Predictions of a model fitted to DFT for real and hypothetical materials (not first-principles results):

Hf2Pd deposited on zinc oxide (000-1)
functional: ML-r2SCAN with HSE06 band edges
remark: this method failed a lab check
Schottky barrier to the conduction band: -0.11 eV

Lu5Si3 on Ga2AsP(001)
functional: ML-r2SCAN with HSE06 band edges
remark: this method failed a lab check
Schottky barrier to the conduction band: 0.70 eV

NbIr deposited on indium phosphide (100)
functional: ML-r2SCAN with HSE06 band edges
remark: this method failed a lab check
Schottky barrier to the conduction band: 0.32 eV

YGa2 deposited on AlGaAs2(110)
functional: ML-r2SCAN with HSE06 band edges
remark: this method failed a lab check
Schottky barrier to the conduction band: 0.78 eV

V on ZnO(10-10)
functional: ML-r2SCAN with HSE06 band edges
remark: this method failed a lab check
Schottky barrier to the conduction band: -0.20 eV

Ti2Pd3 deposited on 4H-SiC(0001)
functional: ML-r2SCAN with HSE06 band edges
remark: this method failed a lab check
Schottky barrier to the conduction band: 1.43 eV

AuPb2 deposited on diamond(100)
functional: ML-r2SCAN with HSE06 band edges
remark: this method failed a lab check
Schottky barrier to the conduction band: 4.34 eV

yttrium dodecaboride deposited on α-Ga2O3(0001)
functional: ML-r2SCAN with HSE06 band edges
remark: this method failed a lab check
Schottky barrier to the conduction band: 0.29 eV

ErBi on Si(001), with segregated Au
functional: ML-r2SCAN with HSE06 band edges
remark: this method failed a lab check; 4f levels left out
Schottky barrier to the conduction band: 0.32 eV

ScPd3 deposited on silicon(110)
functional: ML-r2SCAN with HSE06 band edges
remark: this method failed a lab check
Schottky barrier to the conduction band: 0.55 eV

CuGa2 deposited on gallium nitride (10-10)
functional: ML-r2SCAN with HSE06 band edges
remark: this method failed a lab check
Schottky barrier to the conduction band: 1.00 eV

HfSn deposited on O-terminated diamond(100)
functional: ML-r2SCAN with HSE06 band edges
remark: this method failed a lab check
Schottky barrier to the conduction band: 2.86 eV

ZrNi3 deposited on diamond(111)
functional: ML-r2SCAN with HSE06 band edges
remark: this method failed a lab check
Schottky barrier to the conduction band: 4.25 eV

ZrRh3 deposited on diamond(100)
functional: ML-r2SCAN with HSE06 band edges
remark: this method failed a lab check
Schottky barrier to the conduction band: 4.29 eV

Ta5As4 deposited on c-BN(001)
functional: ML-r2SCAN with HSE06 band edges
remark: this method failed a lab check
Schottky barrier to the conduction band: 3.27 eV

MgY deposited on silicon(100), with B segregated at the interface
functional: ML-r2SCAN with HSE06 band edges
remark: this method failed a lab check
Schottky barrier to the conduction band: 0.19 eV

Ni2In3 deposited on aluminum phosphide (110)
functional: ML-r2SCAN with HSE06 band edges
remark: this method failed a lab check
Schottky barrier to the conduction band: 0.89 eV

ErAu on GaN(000-1)
functional: ML-r2SCAN with HSE06 band edges
remark: this method failed a lab check; 4f levels left out
Schottky barrier to the conduction band: 0.48 eV

LaSn3 on β-Ga2O3(-201)
functional: ML-r2SCAN with HSE06 band edges
remark: this method failed a lab check
Schottky barrier to the conduction band: 0.09 eV

platinum silicide deposited on 6H-SiC(000-1)
functional: ML-r2SCAN with HSE06 band edges
remark: this method failed a lab check
Schottky barrier to the conduction band: 1.24 eV

Nb2Se3 deposited on AlGaN2(10-10)
functional: ML-r2SCAN with HSE06 band edges
remark: this method failed a lab check
Schottky barrier to the conduction band: 2.02 eV

Nb3Pt deposited on aluminum nitride (000-1)
functional: ML-r2SCAN with HSE06 band edges
remark: this method failed a lab check
Schottky barrier to the conduction band: 2.05 eV

iridium deposited on α-Ga2O3(0001)
functional: ML-r2SCAN with HSE06 band edges
remark: this method failed a lab check
Schottky barrier to the conduction band: 1.44 eV

Y2C on O-terminated diamond(001)
functional: ML-r2SCAN with HSE06 band edges
remark: this method failed a lab check
Schottky barrier to the conduction band: 3.92 eV

nickel disilicide deposited on AlGaSb2(110)
functional: ML-r2SCAN with HSE06 band edges
remark: this method failed a lab check
Schottky barrier to the conduction band: 0.44 eV

Hf4CuSi4 deposited on 3C-SiC(100)
functional: ML-r2SCAN with HSE06 band edges
remark: this method failed a lab check
Schottky barrier to the conduction band: 0.35 eV

titanium trialuminide deposited on F-terminated diamond(110)
functional: ML-r2SCAN with HSE06 band edges
remark: this method failed a lab check
Schottky barrier to the conduction band: 0.88 eV

La3Se4 deposited on 4H-SiC(0001)
functional: ML-r2SCAN with HSE06 band edges
remark: this method failed a lab check
Schottky barrier to the conduction band: 0.68 eV

Nb3Se4 deposited on silicon(110)
functional: ML-r2SCAN with HSE06 band edges
remark: this method failed a lab check
Schottky barrier to the conduction band: 0.37 eV

triiron silicide deposited on 4H-SiC(000-1)
functional: ML-r2SCAN with HSE06 band edges
remark: this method failed a lab check
Schottky barrier to the conduction band: 1.21 eV

chromium monoboride deposited on InGaP2(001)
functional: ML-r2SCAN with HSE06 band edges
remark: this method failed a lab check
Schottky barrier to the conduction band: 0.78 eV

BeCu on diamond(111)
functional: ML-r2SCAN with HSE06 band edges
remark: this method failed a lab check
Schottky barrier to the conduction band: 4.46 eV